Machine-learning estimates, not calculations

## HfO2 [Pca21], nearest-neighbor pair of a Cu atom at an interstitial site and Si substituting for Hf
ML-estimated HSE06 results
remark: shallow levels aren't counted
transition level for +2/+1 relative to the VBM: 2.45 eV

## diamond-cubic Ge [Fd-3m], interstitial Mn next to interstitial Ni
ML-HSE06 results
remark: shallow levels aren't counted
+2/+1 charge-state transition energy above the VBM: 0.15 eV

## tetragonal SnO, extra Mn atom between lattice sites next to a single In atom replacing Sn
surrogate HSE06 results
remark: shallow levels aren't counted
transition level above valence band (+2/+1): 0.39 eV

## wurtzite GaN, zirconium on the gallium site beside a Ge_Ga substitution
surrogate HSE06 results
remark: shallow levels aren't counted
thermodynamic charge transition level (+2/+1) from the valence band: 3.16 eV

## hexagonal La2O3 [P-3m1], Y replacing a La atom paired with a Na_i interstitial
surrogate HSE06 results
remark: shallow levels aren't counted
+1/0 charge-state transition energy above the VBM: 5.02 eV

## beta-Ga2O3 [C2/m], nearest-neighbor pair of a Mo atom occupying a Ga site and C in place of one Ga atom
ML-HSE06 results
remark: shallow levels aren't counted
location of ε(+4/+3) above the valence band edge: 1.28 eV

## wurtzite AlN [P63mc], complex of Sn at a site normally held by Al and the Mg-on-Al substitution at nearest-neighbour separation
ML-HSE06 results
remark: shallow levels aren't counted
0/-2 charge-state transition energy above the VBM: 4.96 eV

## crystalline InGaZnO4, with Ga and Zn ordered in rows, nearest-neighbor pair of yttrium replacing an indium atom and lanthanum on the indium site
ML-predicted HSE06 results
remark: shallow levels aren't counted
transition level above valence band (+1/0): 0.2 eV